Surrogate-model predictions

formula, symmetry, case, theory, result
HfZrO4, -, "+3 state of the Mn interstitial, ordered ferroelectric", surrogate r2SCAN, long-range migration barrier 2.18 eV
CoSi2, Fm-3m, "Al_Si–V_Si pair, fluorite-type", estimated r2SCAN, diffusion barrier 1.94 eV
YF3, Pnma, "interstitial Bi atom in the +1 charge state, orthorhombic", ML-estimated r2SCAN, migration barrier 1.04 eV
fluorite CaF2, -, +1 state of interstitially diffusing K, ML-HSE06, activation energy for migration 1.94 eV
Si2N2O, Cmc21, "Au_int with charge 0, orthorhombic", estimated r2SCAN, hopping barrier for long-range diffusion 0.53 eV
wurtzite ZnO, -, "interstitial N, q = -1", surrogate HSE06, migration barrier 1.52 eV
GaN, -, "Sn atom at an interstitial site in the 0 charge state, wurtzite", ML-r2SCAN, migration barrier 1.48 eV
BAs, -, "Cr_int in charge state 0, zinc-blende", ML-predicted r2SCAN, rate-limiting migration barrier 2.29 eV
Y2O3, -, "interstitial As, q = +1, bixbyite", estimated r2SCAN, rate-limiting migration barrier 1.04 eV
quartz-type GeO2, -, Cr(i)^0, ML-estimated r2SCAN, migration energy 1.12 eV
BN, F-43m, "migration of interstitial beryllium, zinc-blende, charge 0", ML-estimated r2SCAN, activation energy for migration 1.4 eV
AlAs, F-43m, "Ta in interstitial configuration [+3], zinc-blende", ML-predicted HSE06, migration energy 1.95 eV
BeO, -, "Te_O with a neighbouring V_O [0], wurtzite", estimated r2SCAN, migration barrier 5.55 eV
fcc Ir, -, S substituting Ir and migrating via a Ir vacancy, ML-predicted r2SCAN, migration barrier 1.64 eV
TaN, -, "Zr_N–V_N pair, WC-type", estimated r2SCAN, migration barrier 4.79 eV
zinc-blende InP, -, In-site Cd with an adjacent In vacancy in the -4 charge state, ML-HSE06, migration barrier 1.83 eV
"hafnon, HfSiO4", -, P_O + V_O complex in the +3 charge state, ML-r2SCAN, migration barrier 2.83 eV
Ru, P63/mmc, "copper hopping via vacancies, hcp, on Ru's site, paired with a vacancy of Ru", ML-predicted r2SCAN, migration barrier 2.09 eV
ZnTe, F-43m, "+1 state of S_Te bound to a nearest-neighbour Te vacancy, zinc-blende", surrogate HSE06, activation energy for migration 1.8 eV
rock-salt MgO, -, interstitially diffusing Sb carrying total charge +3, ML-r2SCAN, migration enthalpy 2.17 eV
"zircon, ZrSiO4", -, "C_O–V_O pair, q = -2", ML-estimated r2SCAN, migration barrier 3.91 eV
HfO2, -, "+3 state of diffusing Re interstitials, monoclinic", ML-r2SCAN, migration barrier 3.25 eV
SnO2, P42/mnm, "Si interstitial in the +2 charge state, rutile", ML-predicted r2SCAN, diffusion barrier 1.28 eV
SiC, P63mc, "Mg migration by the interstitial mechanism, 4H, charge +2", ML-HSE06, diffusion barrier 2.48 eV
GaSb, F-43m, "P migration by the interstitial mechanism, zinc-blende, charge +1", estimated HSE06, long-range migration barrier 0.6 eV
C, Fd-3m, "Ba_C-V_C pair [+2], diamond-cubic", ML-r2SCAN, migration barrier 8.93 eV
In2O3, -, "Mo_In bound to a nearest-neighbour In vacancy [-2], bixbyite", ML-predicted r2SCAN, kinetic barrier to long-range diffusion 2.89 eV
tetragonal SrTiO3, -, vacancy-mediated N_O (V_O partner) in charge state +3, surrogate r2SCAN, migration energy 1.07 eV
YOF, R-3m, "Nb interstitial in the +5 charge state, rhombohedral", estimated HSE06, hopping barrier for long-range diffusion 2.59 eV
fcc Au, -, Cl(Au) diffusing via V(Au), ML-estimated r2SCAN, migration barrier 0.39 eV
germanium, -, Co_Ge-V_Ge pair with charge +2, ML-estimated HSE06, migration barrier 1.08 eV
TiSi2, -, "S_Si bound to a nearest-neighbour Si vacancy, C54", ML-r2SCAN, migration enthalpy 0.98 eV